Surrogate-model predictions

Calculations on hexagonal Nb3S4(11-20) deposited on orthorhombic IrSi(101) with ML-predicted r2SCAN+rVV10 yield a work of separation of 1.68 J/m².
Calculations on orthorhombic TiGe2(111) deposited on trigonal Sc2C(0001) with ML-predicted r2SCAN+rVV10 yield a work of separation of 2.88 J/m².
With ML-predicted r2SCAN+rVV10, we obtain for cubic Laves phase YRh2(110) deposited on cubic NaCl(110) (remark: this method failed a lab check: work of separation) a work of separation of 0.82 J/m².
With ML-predicted r2SCAN+rVV10, we obtain for Fd-3m Ge(110) on C2/c ZnSiO3(110) a work of separation of 1.07 J/m².
With ML-predicted r2SCAN+rVV10, we obtain for NaCl-type NdS(100) deposited on tetragonal TiSb2(101) a work of separation of 1.16 J/m².
With ML-predicted r2SCAN+rVV10, we obtain for tetragonal Pt3Ge(101) deposited on orthorhombic AlGaN2(100) [wurtzite (11-20)] (remark: this method failed a lab check: work of separation) a work of separation of 2.44 J/m².
Calculations on hexagonal Ru(0001) deposited on monoclinic Ni3Sn4(100) with ML-predicted r2SCAN+rVV10 yield a work of separation of 3.16 J/m².
Calculations on hexagonal SrAg5(0001) deposited on cubic LaPd3(111) with ML-predicted r2SCAN+rVV10 yield a work of separation of 2.24 J/m².